Estimated by a model fitted to DFT

compound	space group	case	method	migration barrier [eV]
zincblende BAs	No. 216	Hᵢ diffusion, q = +1	surrogate r²SCAN	0.59
orthorhombic Si₂N₂O	No. 36	Asᵢ diffusion, q = 0	surrogate r²SCAN	0.82
Mo	-	diffusion of the C_Mo-Vac_Mo complex	estimated r²SCAN	1.46
Sc2O3	Ia-3	vanadium migration by the interstitial mechanism, bixbyite, charge +5	ML-r²SCAN	2.05
Si	-	Biᵢ diffusion, q = +3	surrogate r²SCAN	1.43
GaSb	F-43m	Hf migration by the interstitial mechanism, zinc-blende, charge +2	ML-r²SCAN	1.46
Nb	-	diffusion of the K_Nb-Vac_Nb complex	surrogate r²SCAN	1.43
HfSiO4	I41/amd	Ta migration by the interstitial mechanism, zircon-type, charge 0	estimated r²SCAN	0.7
ZnO	-	Niᵢ diffusion, q = +1	estimated HSE06	0.42
tetragonal SnO	No. 129	Asᵢ diffusion, q = -1	surrogate r²SCAN	0.82
CdTe	-	diffusion of the Zr_Cd-Vac_Cd complex, q = -2	ML-estimated HSE06	1.49
diamond-cubic C	No. 227	diffusion of the Cl_C-Vac_C complex, q = +1	ML-r²SCAN	7.12
Cu2O	Pn-3m	Ru migration by the interstitial mechanism, cuprite, charge +1	ML-estimated r²SCAN	0.94
CaF2	Fm-3m	Pt migration by the interstitial mechanism, fluorite-type, charge +1	ML-estimated HSE06	1.69
WC-type TaN	No. 187	diffusion of the Sn_N-Vac_N complex	estimated r²SCAN	5.51
tetragonal ZrO₂	No. 137	Nbᵢ diffusion, q = +3	ML-HSE06	2.28
β-Ga₂O₃	No. 12	Hfᵢ diffusion, q = +2	ML-predicted r²SCAN	1.78
rhombohedral LaAlO₃	No. 167	Wᵢ diffusion, q = +6	ML-HSE06	3.74
GeO2	P42/mnm	Br migration by the interstitial mechanism, rutile, charge +3	surrogate HSE06	1.73
SiC	F-43m	Lu migration by the vacancy mechanism, 3C, on Si's site, paired with a vacancy of Si, charge +1	ML-estimated HSE06	6.14
garnet Y₃Al₅O₁₂	No. 230	Taᵢ diffusion, q = +2	surrogate r²SCAN	1.26
zincblende BN	No. 216	Coᵢ diffusion, q = +2	ML-HSE06	1.53
rhombohedral YOF	No. 166	Cᵢ diffusion, q = 0	estimated r²SCAN	1.61
α-quartz SiO₂	No. 154	Hᵢ diffusion, q = +1	ML-estimated HSE06	0.52